| Compound | Space group | System | Method | Remark | Result |
|---|---|---|---|---|---|
| non-crystalline Ga30Ge43S10Se17 | - | - | ML-r²SCAN+D3 | a learned potential made the glass | formation energy -0.27 eV/atom |
| AgCd2InS4 | I-42m | - | ML-r²SCAN | - | shear modulus 15.6 GPa |
| zirconium indium antimonide Zr6InSb | Pmmm, #47 | (001)-oriented surface | ML-r²SCAN | - | surface energy 1.52 J/m2 |
| β-AlGaO3/β-In0.25Ga1.75O3 on β-Al0.5Ga1.5O3(010) | - | - | an ML model of a dielectric-dependent hybrid with spin–orbit coupling | this method failed a lab check | electron barrier from the first layer into the second -1.39 eV |